{"formula": "Mg₆Zn₃Ge₅Sb₆S₈", "sg": "P1̄", "xc": "ML-r²SCANh", "remark": "without LO-TO splitting", "ω_max(Γ) [cm-1]": 380}
{"formula": "In(001) deposited on ZrSi₂(010)", "xc": "ML-r²SCAN+rVV10", "remark": "this method failed a lab check", "interfacial work of separation [J/m²]": 2.02}